# A fitted model's guesses for known or invented materials (not first-principles results)

Nb₄N₅(100) on top of GaSb(110) by ML-r2SCAN+rVV10 (remark: this method failed a lab check) -> W_sep 1.1 J/m²
NiTe₂ contact to monolayer BiOCl by ML-r2SCAN+rVV10 with HSE06 band edges (remark: this method failed a lab check) -> Schottky barrier Φn 0.0 eV
MnZn₃GaFe₆Ir in P1, Ir–Mn antisite pair, charge: 0 by ML-r2SCAN+rVV10 -> E_f (close antisite pair) -0.2 eV
B–C–N glass (3 at.% B, 93 at.% C and 4 at.% N, 2.846 g/cm3) by ML-r2SCAN+rVV10 (remark: a learned potential made the glass) -> energy of formation 0.6 eV atom⁻¹
FeB3O6 in Pnma by ML-r2SCAN meta-GGA -> ε(0) 8
Zn₂SnGe₂O₈ in C2/c by ML-r2SCAN meta-GGA -> formation energy -1.8 eV atom⁻¹
monolayer α-In2Se3 (tetrahedral In down) on AuAl2(111) by ML-r2SCAN+rVV10 with HSE06 band edges (remark: this method failed a lab check) -> Schottky barrier Φn 0.2 eV
Ba3Ca3Zn4Bi2W3O22 in P-1 by ML-r2SCAN+rVV10 -> bulk modulus 121 GPa
amorphous Co60Si23B9Cu8 by ML-r2SCAN meta-GGA (remark: a learned potential made the glass; the modulus is about 15% above a fully relaxed glass's) -> modulus of elasticity 173 GPa
SrSiP₂ in I4̄2d by ML-r2SCAN meta-GGA -> ε(0) 17
Mg3Be on amorphous HfO2 with 2 O/nm² between them by ML-r2SCAN meta-GGA (remark: a learned potential made the glass; this method failed a lab check) -> metal gate effective work function 3.4 eV
CdSe0.1875Te0.8125/Cd0.8125Mg0.1875Te on CdSe0.625Te0.375(001) by ML-HSE06 + spin-orbit coupling (remark: this method failed a lab check) -> barrier height for holes going from CdSe₀.₁₈₇₅Te₀.₈₁₂₅ to Cd₀.₈₁₂₅Mg₀.₁₈₇₅Te 0.0 eV